{"formula": "rhombohedral sodium thallium gallium chloride (NaTlGa2Cl8)", "sg": "#148", "xc": "ML-r2SCAN+rVV10", "estimated E_gap [eV]": 5.0}
{"formula": "hexagonal Ta3B2As", "sg": "#194", "xc": "ML-r²SCAN", "estimated E_gap [eV]": 0.0}